Neural-network predictions for real and hypothetical materials (not calculations).

Calculations on GdSeAt [Pmmn] with ML-r2SCAN+rVV10 yield an effective mass of holes of 0.75 m_0.
Calculations on Tl2ScNpSe4 [P-1] with ML-r2SCAN+rVV10 yield an effective mass of holes of 1.92 m_0.
Calculations on SrCr(AsO4)2 [P-1] with ML-r2SCAN+U yield an effective mass of holes of 5.3 m_0.
With ML-DFT (r2SCAN), we obtain for RbMg2Ta3O10 [P1] an effective mass of holes of 4.5 m_0.
Calculations on Li2Mn3P9O28 [P-1] with ML-r2SCAN+U yield an effective mass of holes of 14.9 m_0.
With ML-DFT (r2SCAN), we obtain for InNpN3 [P6_222] an effective mass of holes of 4.0 m_0.
With ML-r2SCAN+rVV10, we obtain for C17H16O2 [P21] an effective mass of holes of 9.5 m_0.
With ML-r2SCAN+rVV10, we obtain for ordered RbBr0.5Cl2.5 [R-3m] an effective mass of holes of 2.79 m_0.